Machine-learning estimates, not calculations

{"formula": "zinc-blende AlAs", "case": "interstitial H paired with the B-on-Al substitution at nearest-neighbour distance", "xc": "estimated HSE06", "binding energy in the neutral charge state [eV]": 0.76}
{"formula": "wurtzite AlN", "sg": "P63mc", "case": "P_Al substitutional defect next to the Cl interstitial", "xc": "estimated HSE06", "pair binding energy at total charge +1 [eV]": 1.97}
{"formula": "2H-MoS2", "sg": "P63/mmc", "case": "single N atom replacing S as a nearest neighbour of substitutional Zn on the Mo site", "xc": "ML-predicted HSE06", "binding energy of the complex formed via N_S(-1) + Zn_Mo(-1) → N_S–Zn_Mo(-2) [eV]": -0.12}
{"formula": "α-Al2O3", "case": "Ca at a site normally held by Al next to the Ag-on-Al substitution", "xc": "estimated HSE06", "Fermi-level-dependent binding energy at the valence band's top [eV]": 0.12}
{"formula": "monoclinic HfO2", "sg": "P21/c", "case": "Si atom occupying an O site next to Ta substituting for Hf", "xc": "estimated HSE06", "binding energy (positive if they attract) (Si_O(-2) + Ta_Hf(-1) → Si_O–Ta_Hf(-3)) [eV]": 0.38}
{"formula": "SiGe, ordered as zinc blende (the real alloy is random)", "case": "Ta substituting for Si in the first coordination shell of B substituting for Ge", "xc": "ML-estimated HSE06", "energy lowering upon pairing, B_Ge(-1) + Ta_Si(+1) → B_Ge–Ta_Si(0) [eV]": 0.53}
{"formula": "bixbyite Y2O3", "case": "P occupying one O site and one Co atom in an interstitial position on neighbouring sites", "xc": "surrogate HSE06", "complex binding energy, P_O(-1) + Co_i(-1) → P_O–Co_i(-2) [eV]": 0.41}
{"formula": "zinc-blende ZnS", "case": "Ge at a site normally held by Zn and the La_Zn substitutional defect on neighbouring sites", "xc": "surrogate HSE06", "reaction energy gain for Ge_Zn(0) + La_Zn(+1) → Ge_Zn–La_Zn(+1) [eV]": 0.32}
{"formula": "rock-salt MgO", "case": "nearest-neighbor pair of a P_Mg substitution and N at an O site", "xc": "ML-predicted HSE06", "fixed-charge binding energy (q = 0) [eV]": 2.07}
{"formula": "diamond cubic Si", "sg": "Fd-3m", "case": "complex of silver in place of one silicon atom and a nitrogen interstitial", "xc": "ML-estimated HSE06", "binding energy (positive if they attract) (Ag_Si(0) + N_i(+1) → Ag_Si–N_i(+1)) [eV]": 1.16}
{"formula": "germanium", "case": "interstitial Na atom and one Si atom in place of a host Ge atom on neighbouring sites", "xc": "surrogate HSE06", "binding energy (positive if they attract) (between neutral defects) [eV]": -0.01}
{"formula": "h-BN", "case": "O at a site normally held by N and Cd occupying one B site side by side", "xc": "surrogate HSE06", "binding energy at E_F = mid-gap [eV]": 3.1}
{"formula": "zinc-blende GaAs", "sg": "F-43m", "case": "In on Ga's site next to Y on Ga's site", "xc": "ML-estimated HSE06", "binding energy of the 0 complex [eV]": -0.03}
{"formula": "α-quartz SiO2", "sg": "P3221", "case": "complex of substitutional fluorine on the oxygen sublattice and interstitial copper", "xc": "estimated HSE06", "pair binding energy (F_O(-1) + Cu_i(+1) → F_O–Cu_i(0)) [eV]": 2.59}
{"formula": "4H-SiC", "case": "nearest-neighbor pair of Si in place of one C atom and Sc at a C site", "xc": "surrogate HSE06", "fixed-charge binding energy (q = +2) [eV]": 0.82}
{"formula": "wurtzite BeO", "case": "P occupying one Be site and the B_Be substitutional defect on neighbouring sites", "xc": "estimated HSE06", "energy released by the reaction B_Be(+1) + P_Be(+1) → B_Be–P_Be(+2) [eV]": -0.41}